Estimates from a network trained on simulations for real and hypothetical materials.

ML-DFT-r2SCAN run on La₉InGe₃S₂₁ [R3, no. 146] finished: electronic contribution to the dielectric constant from r2SCAN = 6.60
ML-HSE06+SOC run on GaAs₀.₄₃₇₅P₀.₅Sb₀.₀₆₂₅/AlAs heterostructure, strained to GaAs (001) (remark: this method failed a lab check) finished: hole barrier from GaAs₀.₄₃₇₅P₀.₅Sb₀.₀₆₂₅ into AlAs = 0.53 eV
ML-DFT-r2SCAN run on Cs₂TlSc₃F₁₂ [P6̄, no. 174] finished: electron effective mass = 5.4 m_e
ML-DFT-r2SCAN run on CuTa₃ [Pm3̄m, no. 221], Ta–Cu antisite pair, charge: 0 finished: swap energy ΔE_swap for two nearby atoms = 0.56 eV
ML-DFT-HSE06 run on (001) CsPbBr₃ surface [Pnma, no. 62], from the bulk band edges finished: ionisation energy = 6.40 eV
ML-r2SCAN+rVV10 with HSE06 band edges run on P4/mmm CuAu(110) on P-3m1 CaZn2As2(0001) (remark: this method failed a lab check) finished: n-SBH = 0.89 eV
ML-r2SCAN+U run on Zn₂ScAlTi₂(PO₄)₆ [R3, no. 146] finished: bulk modulus B_0 = 134 GPa
ML-DFT-HSE06 run on (201̄) Gd₂O₃ surface [C2/m, no. 12], from the bulk band edges finished: ionisation energy = 7.00 eV
ML-DFT-r2SCAN run on YMgPd [P6̄2m, no. 189], Mg–Y antisite pair, charge: 0 finished: swap energy ΔE_swap for two nearby atoms = 0.77 eV
ML-r2SCAN+rVV10 with HSE06 band edges run on Zn₂SnSe₄ [I4̄, no. 82], Cr substituting for Zn (Cr_Zn) (remark: further charges may be stable) finished: donor level (0/+) above E_v = 0.62 eV
ML-r2SCAN+rVV10 with HSE06 band edges run on P-6m2 WC(10-10) on C2/c ZrMo2O8(001) (remark: this method failed a lab check) finished: n-SBH = 0.87 eV
ML-r2SCAN on a learned potential's paths run on Ca2Pd2Al [Fdd2], Ca migration by the vacancy mechanism, path: the easiest finished: diffusion barrier = 0.52 eV